Within ML-r2SCAN+rVV10 with HSE06 band edges, the tungsten disilicide (110)/monolayer platinum disulfide junction (remark: this method failed a lab check) is found to have an n-SBH of 1.1 eV.

Within ML-r2SCAN+rVV10 with HSE06 band edges, a film of niobium(110) on Pb-terminated lead titanate (100) (tetragonal perovskite type) is found to have an n-SBH of 0.6 eV.

A fluorine-on-phosphorus antisite in BaCaPF (space group P4/nmm, No. 129) was studied in ML-HSE06 (remark: further charges may be stable), where its donor level (+/0) above Ev equals 1.6 eV.

In0.625Ga0.375As0.8125P0.1875/Zn0.0625Cd0.25Mg0.6875Se, (001) orientation, at the in-plane lattice constant of InP was studied in ML-HSE06 with spin–orbit coupling (remark: this method failed a lab check), where its conduction-band offset (Zn0.0625Cd0.25Mg0.6875Se minus In0.625Ga0.375As0.8125P0.1875) equals 0.7 eV.

Sm3Co2Si2NiH7 (space group P63/mmc) was studied in ML-r²SCAN, where its intraband plasma energy at the r2SCAN level equals 2.4 eV.

Within ML-r2SCAN+rVV10 with HSE06 band edges, interstitial Ag in Ag3VS4 (space group P-43m) (in the growth that favours it most) (remark: further charges may be stable) is found to have an energy of defect formation with the Fermi level at the gap centre of 0.8 eV.

Within ML-r2SCAN+rVV10, Li9Br7AlO (space group Ama2, No. 40) is found to have a predicted electronic band gap of 1.4 eV.

amorphous In39Al35Zn26 oxide was studied in ML-r²SCAN (remark: a learned potential made the glass), where its static k value equals 13.

The (010) surface of Ac3GeS2 (space group Immm) was studied in ML-r²SCAN, where its E_surf equals 0.6 J m-2.

Within ML-r²SCAN, Li2MgSnS4 (space group I-4) is found to have a formation energy from the elements of -1.2 eV atom⁻¹.

The (11-1) surface of AgYI4 (space group P2/c) was studied in ML-r²SCAN, where its E_surf equals 0.1 J m-2.

RhPS (space group Pbca, No. 61) was studied in ML-G0W0 with spin-orbit coupling, where its predicted electronic band gap equals 1.8 eV.

Within ML-r²SCAN, Na5Mn2F13 (space group C2/m) (remark: without LO-TO splitting) is found to have an ω_max(Γ) of 667 cm-1.

A nitrogen substitutional on selenium in InSiSe3 (space group P-31m, No. 162) was studied in ML-HSE06 (remark: further charges may be stable), where its donor level (+/0) above Ev equals 0.3 eV.

Within ML-r2SCAN+rVV10 with HSE06 band edges, P63/mmc Mg(0001) on I4/mcm TlInSe2(110) (remark: this method failed a lab check) is found to have an n-SBH of 0.0 eV.

Ni(111) on Ta2C(0001) (anti-CdI2 structure) was studied in ML-r2SCAN+rVV10 (remark: this method failed a lab check), where its work of separation equals 5.6 J m-2.

Within ML-r2SCAN+rVV10, La2NbAgSnO8 (space group R-3, No. 148) is found to have a predicted electronic band gap of 2.7 eV.

Within ML-DD-RSH-CAM, interstitial H in ZnAgP (space group Pnma) (remark: further charges may be stable) is found to have a donor level (+/0) above Ev of 0.5 eV.

Within ML-r2SCAN+rVV10, amorphous 95.3MgO·4.7La2O3 (remark: a learned potential made the glass) is found to have a formation energy per atom (E_form) of -2.9 eV atom⁻¹.

Ni2ScAsO6 (space group R3, No. 146) was studied in ML-r2SCAN+U, where its modulus of rigidity (G) equals 98 GPa.

Ba16AuZr15O48 (space group P1) was studied in ML-r²SCAN, where its bulk modulus equals 142 GPa.

Within ML-r²SCAN, Sr2SnGeS4 (space group Cm) is found to have an electronic dielectric permittivity εel (r2SCAN meta-GGA) of 7.3.

Within ML-r²SCAN, Cu2SrPu2O7 (space group R3c, No. 161) is found to have a bulk modulus of 140 GPa.

Within ML-r²SCAN, the (201) surface of MgAl2Se4 (space group Pm) (from the bulk band edges) is found to have a VBM depth below vacuum of 5.7 eV.